## monoclinic Ag$_3$ZrF$_7$ [Cm, no. 8]
ML-r2SCAN results
hole mass: 13.3 m_e

## amorphous Si0.6Al0.4O0.72P0.72 on 3C-SiC
ML-r²SCAN with hybrid band edges results
remark: a learned potential made the glass; this method failed a lab check
electron barrier: 2.25 eV

## Sb(0001)/BaO-ended BaSnO$_3$(001)
ML-r²SCAN+rVV10 with HSE06 band edges results
electron barrier: 0.62 eV

## glassy (SiO$_2$)$_{0.844}$(Y$_2$O$_3$)$_{0.133}$(Ta$_2$O$_5$)$_{0.023}$
ML-r2SCAN results
remark: a learned potential made the glass
formation energy: -3.10 eV/atom

## ScRuZn [Imma], (011) surface
an ML model of the study of adsorption in HSE06+D4 (starting from r²SCAN's structures) results
adsorption energy of F by HSE06+D4: -2.36 eV

## monoclinic Pu$_4$AuBr$_5$ [C2/m, no. 12]
ML-r²SCAN+rVV10 results
shear modulus: 12.7 GPa

## YRh on top of SiGe(100)
ML-r²SCAN with HSE06 band edges results
remark: this method failed a lab check
electron barrier: 0.41 eV

## hexagonal K$_6$PbSe$_4$ [P6$_3$mc, no. 186], V$_\text{Se}^{×}$, Se-rich
ML-r2SCAN results
formation energy: 3.66 eV

## triclinic Pb$_6$Ge$_4$SnS$_{11}$O$_2$ [P$\bar{1}$, no. 2]
ML-r2SCAN results
shear modulus: 13.0 GPa

## cubic Ir [Fm$\bar{3}$m, no. 225], Mn in dilute solid solution
ML-r2SCAN results
heat of solution from its element: -0.92 eV

## MnAu4H2N8·6H2O [P-1]
ML-HSE06 results
predicted band gap: 2.28 eV

## glassy (WO$_3$)$_{0.551}$(B$_2$O$_3$)$_{0.217}$(Lu$_2$O$_3$)$_{0.167}$(Y$_2$O$_3$)$_{0.065}$
ML-r²SCAN with HSE06's shift results
remark: a learned potential made the glass; this method failed a lab check
predicted Tauc gap: 4.44 eV

## amorphous Ta0.8Hf0.2O2.4 on 3C-SiC
ML-r²SCAN with hybrid band edges results
remark: a learned potential made the glass; this method failed a lab check
electron barrier: 1.45 eV

## Ni3Al on amorphous Al2O3
ML-r2SCAN results
remark: a learned potential made the glass
unrelaxed work of separation: 1.56 J/m²

## PtS(101) [P4$_2$/mmc]/Ag$_2$ZnSnS$_4$(001) [I$\bar{4}$2m] interface
ML-r²SCAN+rVV10 with HSE06 band edges results
valence offset (film less substrate): 0.34 eV

## trigonal Li$_2$EuF$_6$ [P$\bar{3}$1m, no. 162], one lithium and one europium atom with their lattice sites swapped, charge: 0
ML-r2SCAN results
energy to exchange two nearby atoms: 2.35 eV

## Y2Ag2Pb3 [Cmmm]
ML-r2SCAN results
shear modulus: 25.0 GPa

## trigonal YbPmTeO$_6$ [P$\bar{3}$1c, no. 163]
ML-r2SCAN results
hole mass: 7.0 m_e

## tetragonal Ga$_2$SbP [P$\bar{4}$m2, no. 115], Ga vacancy migration, ion charge: 3, path: the easiest
ML-r²SCAN on a learned potential's paths results
migration barrier: 1.45 eV

## glassy As$_{42}$Sb$_{17}$Se$_{41}$
ML-r²SCAN+rVV10 results
remark: a learned potential made the glass
density: 4.87 g/cm³

## glassy Ga$_{23}$Ge$_{30}$Sb$_5$Se$_{42}$
ML-r²SCAN with HSE06's shift results
remark: a learned potential made the glass; this method failed a lab check
predicted Tauc gap: 0.82 eV

## InGaP (In content 50%)–GaAsP (P content 75%) heterointerface grown on GaAs(110)
ML-HSE06 with spin–orbit coupling results
remark: this method failed a lab check
electron barrier from the first layer into the second: -0.01 eV

## monoclinic MnAmOTe$_2$ [C2/m, no. 12]
ML-r2SCAN results
formation energy: -1.55 eV/atom

## Zr$_5$Pb$_3$ on top of N-terminated diamond(110)
ML-r²SCAN with HSE06 band edges results
remark: this method failed a lab check
electron barrier: 2.56 eV

## tetragonal Hf$_3$Fe$_2$Ni [P4/mmm, no. 123]
ML-r2SCAN results
formation energy: -0.23 eV/atom

## two-layer NbReTe$_4$ slab
ML-r²SCAN+rVV10 results
remark: this method failed a lab check
work of separation: 0.347 J/m²

## rhombohedral Fr$_4$HgAs$_2$ [R$\bar{3}$m, no. 166]
ML-HSE06 results
predicted band gap: 0.93 eV

## P6/mmm YSi2(10-10) on I4/mmm Na4OI2(001), fit 2
ML-r²SCAN+rVV10 with HSE06 band edges results
remark: this method failed a lab check
electron barrier: 2.34 eV

## Y3Fe4Si4Ni5Rh [Immm]
ML-r2SCAN results
plasma frequency: 2.28 eV

## palladium in titanium at 550 K
ML-r2SCAN results
free energy of segregation to grain boundaries: -0.33 eV

## Hg$_{0.3125}$Mg$_{0.6875}$Se$_{0.1875}$Te$_{0.8125}$–HgZnTe (Hg content 62.5%) heterointerface grown on CdTe(001)
ML-HSE06 with spin–orbit coupling results
remark: this method failed a lab check
electron barrier from the first layer into the second: -0.60 eV

## PbZr$_{0.25}$Ti$_{0.75}$O$_3$–Ba$_{0.5}$Sr$_{0.5}$Zr$_{0.75}$Sn$_{0.25}$O$_3$ heterointerface grown on PbSnO$_3$(001)
an ML model of a dielectric-dependent hybrid with spin–orbit coupling results
remark: this method failed a lab check
hole barrier from the first layer into the second: 1.47 eV